Approximate values: calculated results with some random noise added.

Going by approximate r2SCAN+rVV10 with HSE06 band edges, the band offset VBM(film) − VBM(substrate) for trigonal CaCd$_{2}$As$_{2}$(0001) on hexagonal AcCl$_{3}$(10$\bar{1}$0) should be about 3.61 eV.
For the band offset VBM(film) − VBM(substrate) of hexagonal WS$_{2}$(0001) on rhombohedral ZnTiO$_{3}$(0001), approximate r2SCAN+rVV10 with HSE06 band edges yields about 1.0 eV.
With exchange and correlation described by approximate r2SCAN+rVV10 with HSE06 band edges, the band offset VBM(film) − VBM(substrate) for cubic Gd$_{2}$Ti$_{2}$O$_{7}$(110) on cubic Lu$_{2}$Ti$_{2}$O$_{7}$(110) (remark: 4f levels left out) is 0.09 eV.
Approximate r2SCAN+rVV10 with HSE06 band edges band offset VBM(film) − VBM(substrate) for tetragonal PdSe(100) on tetragonal LaOF(101): 1.12 eV.
In the approximate r2SCAN+rVV10 with HSE06 band edges description of Fd-3m Si(100) on Pa-3 SrN2O6(100), the band offset VBM(film) − VBM(substrate) is 4.89 eV.
At the approximate r2SCAN+rVV10 with HSE06 band edges level, the band offset VBM(film) − VBM(substrate) for orthorhombic Sr$_{2}$Nb$_{2}$O$_{7}$(010) on tetragonal ZnGa$_{2}$Te$_{4}$(100) is about -1.88 eV.
Modelling tetragonal AlGaAs$_{2}$(100) [zincblende (110)] on orthorhombic Ca$_{3}$SiO(100) with approximate r2SCAN+rVV10 with HSE06 band edges, one finds that the band offset VBM(film) − VBM(substrate) is -0.71 eV.
The entry for I41/amd HfSiO4(110) on P4/nmm PbClF(001) records the approximate r2SCAN+rVV10 with HSE06 band edges band offset VBM(film) − VBM(substrate) as -1.5 eV.
The predicted band offset VBM(film) − VBM(substrate) for trigonal Si$_{3}$N$_{4}$(10$\bar{1}$0) on cubic CsH(110), using approximate r2SCAN+rVV10 with HSE06 band edges, is -1.5 eV.
The band offset VBM(film) − VBM(substrate) obtained with approximate r2SCAN+rVV10 with HSE06 band edges for Pm-3m TlCl(100) on Fm-3m SrS(100) is 0.0 eV.
Result for Fm-3m Li2Te(111) on Fm-3m K2Se(111), approximate r2SCAN+rVV10 with HSE06 band edges level, band offset VBM(film) − VBM(substrate): about 0.4 eV.
Note that the approximate r2SCAN+rVV10 with HSE06 band edges band offset VBM(film) − VBM(substrate) for rhombohedral InGaZnO$_{4}$(11$\bar{2}$0) on hexagonal BN(0001) is -0.55 eV.
The approximate r2SCAN+rVV10 with HSE06 band edges value of the band offset VBM(film) − VBM(substrate) for orthorhombic Pb$_{3}$O$_{4}$(100) on cubic GaAs(110) is about -1.01 eV.
The approximate r2SCAN+rVV10 with HSE06 band edges data give the band offset VBM(film) − VBM(substrate) for tetragonal SnO(001) on cubic PbSe(100) as -0.32 eV.
For reference, the approximate r2SCAN+rVV10 with HSE06 band edges band offset VBM(film) − VBM(substrate) for Fm-3m BaF2(111) on P63/mmc WS2(0001) is -4.3 eV.
Estimated band offset VBM(film) − VBM(substrate) for cubic SrTiO$_{3}$(100) on tetragonal SmSF(001) (remark: 4f levels left out) (approximate r2SCAN+rVV10 with HSE06 band edges): about 0.78 eV.
The entry for cubic C(111) on rhombohedral IrF$_{3}$(0001) records the approximate r2SCAN+rVV10 with HSE06 band edges band offset VBM(film) − VBM(substrate) as about -0.4 eV.
Within the approximate r2SCAN+rVV10 with HSE06 band edges approximation, the band offset VBM(film) − VBM(substrate) for Pnnm InS(010) on Cmc21 Mg2PN3(100) takes the value -0.13 eV.
